{"compound": "Ra3W2O9", "space_group": "R-3m", "method": "ML-r²SCAN+U", "remark": "without LO-TO splitting", "highest-frequency Γ mode without LO–TO splitting [cm⁻¹]": 863}
{"compound": "MgGeSb2", "space_group": "I-42d", "method": "ML-r²SCAN+rVV10", "remark": "without LO-TO splitting", "highest-frequency Γ mode without LO–TO splitting [cm⁻¹]": 267}
{"compound": "Al2TaO4P", "space_group": "Pnma", "method": "ML-r²SCAN", "remark": "without LO-TO splitting", "highest-frequency Γ mode without LO–TO splitting [cm⁻¹]": 874}
{"compound": "Ba2ScInTe5", "space_group": "Cmc2_1", "method": "ML-r²SCAN+rVV10", "remark": "without LO-TO splitting", "highest-frequency Γ mode without LO–TO splitting [cm⁻¹]": 234}
{"compound": "HfNb(PO4)3", "space_group": "R3c", "method": "ML-r²SCAN", "remark": "without LO-TO splitting", "highest-frequency Γ mode without LO–TO splitting [cm⁻¹]": 1285}
{"compound": "Li3TaTeSe4S2", "space_group": "P-43m", "method": "ML-r²SCAN", "remark": "without LO-TO splitting", "highest-frequency Γ mode without LO–TO splitting [cm⁻¹]": 428}
{"compound": "CrP2", "space_group": "P-6m2", "method": "ML-r²SCAN", "remark": "without LO-TO splitting", "highest-frequency Γ mode without LO–TO splitting [cm⁻¹]": 508}
{"compound": "Ca6Al2AsPO6", "space_group": "P1", "method": "ML-r²SCAN", "remark": "without LO-TO splitting", "highest-frequency Γ mode without LO–TO splitting [cm⁻¹]": 730}
{"compound": "Sc2P3N7", "space_group": "P-42_1m", "method": "ML-HSE06", "remark": "without LO-TO splitting", "highest-frequency Γ mode without LO–TO splitting [cm⁻¹]": 1212}
{"compound": "rocksalt NpSe", "method": "ML-r²SCAN", "remark": "without LO-TO splitting", "highest-frequency Γ mode without LO–TO splitting [cm⁻¹]": 149}
{"compound": "MgSiS3", "space_group": "P2_1/m", "method": "ML-r²SCAN+rVV10", "remark": "without LO-TO splitting", "highest-frequency Γ mode without LO–TO splitting [cm⁻¹]": 612}
{"compound": "Ni2CaTeO6", "space_group": "Fm-3m", "method": "ML-r²SCAN", "remark": "without LO-TO splitting", "highest-frequency Γ mode without LO–TO splitting [cm⁻¹]": 756}
{"compound": "Sr3LaScS6", "space_group": "R-3c", "method": "ML-r²SCAN+rVV10", "remark": "without LO-TO splitting", "highest-frequency Γ mode without LO–TO splitting [cm⁻¹]": 337}
{"compound": "Ga2(CN2)3", "space_group": "P31m", "method": "ML-r²SCAN", "remark": "without LO-TO splitting", "highest-frequency Γ mode without LO–TO splitting [cm⁻¹]": 2359}
{"compound": "LaBiS3", "space_group": "P2_1/c", "method": "ML-r²SCAN+rVV10", "remark": "without LO-TO splitting", "highest-frequency Γ mode without LO–TO splitting [cm⁻¹]": 318}
{"compound": "Sr2Ca3Zr5N10", "space_group": "I-4", "method": "ML-r²SCAN", "remark": "without LO-TO splitting", "highest-frequency Γ mode without LO–TO splitting [cm⁻¹]": 707}